Rough figures, taken from calculations and perturbed at random

zinc-blende GaAs, B substituting for Ga next to a B atom occupying a Ga site / approximate HSE06 / binding energy at E_F = the valence band's top -0.33 eV
w-AlN, complex of a Zr_Al substitution and a H interstitial / approximate HSE06 / binding energy for Zr_Al(+1) + H_i(+1) → Zr_Al–H_i(+2) -0.66 eV
zinc-blende GaP, nearest-neighbor pair of Mg in place of one Ga atom and substitutional Mg on the Ga sublattice / approximate HSE06 / binding energy at E_F = the valence band's top 0.37 eV
α-quartz SiO2, complex of an Al atom occupying a Si site and interstitial F / approximate HSE06 (remark: Al_Si–F_i can rearrange into a lower defect; F_i(+1) can rearrange into a lower defect; F_i can rearrange into a lower defect) / binding energy for E_F pinned at the valence band's top 0.69 eV
c-In2O3, N on O's site next to Zr on In's site / approximate HSE06 / binding energy (positive if they attract) (Fermi level at the conduction band's bottom) 0.61 eV
wurtzite GaN, Si_Ga-V_Ga complex / approximate HSE06 / binding energy (Fermi level at the conduction band's bottom) 1.75 eV
HfZrO4 (Pc), complex of F at an O site and substitutional Ti on the Hf sublattice, an ordered alloy / approximate HSE06 / binding energy of the neutral pair 2.13 eV
monoclinic Ga2O3, Si_Ga substitution beside Hf replacing a Ga atom / approximate HSE06 / binding energy (attraction positive) for Hf_Ga(+1) + Si_Ga(+1) → Hf_Ga–Si_Ga(+2) -0.72 eV
rock-salt MgO, Ti in place of one Mg atom next to a H atom at an interstitial site / approximate HSE06 / binding energy (positive if they attract) (Ti_Mg(+1) + H_i(-1) → Ti_Mg–H_i(0)) 1.07 eV
diamond, Ge on C's site next to Mg on C's site / approximate HSE06 / energy lowering upon pairing, Ge_C(0) + Mg_C(0) → Ge_C–Mg_C(0) 3.14 eV
silicon, Sb_Si substitutional defect in the first coordination shell of As at a site normally held by Si / approximate HSE06 / binding energy (positive if they attract) (As_Si(+1) + Sb_Si(+1) + 2 e⁻ → As_Si–Sb_Si(0)) -0.1 eV
α-Ge, 1NN complex of the Si_Ge substitutional defect with a single In atom replacing Ge / approximate HSE06 / binding energy (positive if they attract) (In_Ge(-1) + Si_Ge(0) → In_Ge–Si_Ge(-1)) 0.04 eV